About these data: all values are estimated by a machine-learned model of the named method and are neither calculated nor measured. Some random noise has been added.

Q: What is the estimated DFT-HSE06 interstitial detachment energy (cost of moving the added interstitial far from the cluster, all species neutral) for the defect in diamond cubic Si (Fd-3m) made by adding the Pd interstitial to the vacancy-dopant cluster Te3V? A: about 1.6 eV.
In the case of a defect pair of the Ru interstitial and Sb substituting for Si in zinc-blende Si0.5Ge0.5 (#216, ordered alloy), the complex binding energy (neutral pair from neutral constituents, positive = bound) from estimated DFT-HSE06 is about -0.1 eV.
Q: What is the estimated DFT-HSE06 E_bind for neutral defects (positive = bound) for a Ni–Ba defect pair (Ni_{Si}–Ba_{Si}) in diamond cubic Si? A: about 1.7 eV.
We report the estimated DFT-HSE06 E_bind (neutral pair from neutral constituents, isolated defects minus complex) for a substitutional W impurity complexed with an interstitial Co atom in diamond-cubic Ge (Fd-3m) as 1.7 eV.
The short answer is that the estimated DFT-HSE06 interstitial trapping energy (energy before capture minus energy after, neutral charge states throughout) for the Au_i defect attached to a monovacancy with four Sn substituted in its first shell in Si is 2.20 eV.
Within estimated DFT-HSE06, the binding energy (positive if they attract) (between neutral defects) for a complex of substitutional S and substitutional Ni in diamond cubic Si comes to 2.1 eV.
For reference, the estimated DFT-HSE06 association energy (energy cost of separating the pair) for neutral defects for La on Si's site next to interstitial Sc in zinc-blende SiGe (F-43m, an ordered alloy) is 2.04 eV.
